Estimates, from a fitted model

# ML-estimated elastic constant c11 [gigapascals]; ML-estimated Young's modulus [GPa]; ML-estimated volume per atom [Å³]
Sn7Mo3: 174 133 20.9
Ta0.4Nb0.6: 256 121 18.07
Co0.05Fe0.95: 221 202 11.80
Mo3Sb6.17Si0.83: 190 153 21.5
CuFe0.9Mn0.1O2: 209 124 11.31
P2Ir3: 465 244 14.01
Nb0.19Mo0.81 (Im-3m, #229): 421 298 15.89
Ag3Sc2Br9: 37.3 23.2 27.8
Pt0.98Br0.02: 332 157 15.23
CrBaO2: 156 112 15.82
CoPO3: 198 120 11.21
CaKF3: 111 70 16.75
Ti0.9Ga0.1: 174 134 17.16
Ti1.32V0.68O3: 308 205 10.37
SnZr2: 202 165 22.0
CoBi0.3C0.7O3: 208 123 10.69
TeF6: 15.1 18.2 15.23
Sn4Ba6K3: 30.4 25.5 42.8
Ta2O: 415 313 13.70
Lu0.04Xe0.96: 6.2 4.82 57.2
Ge0.85Sn0.15 (Fd-3m): 111 101 24.2
BaBrF5: 35.7 29.0 16.95
Cr0.8Pd0.2: 249 207 13.07
Y0.47La0.53: 54 44.4 34.9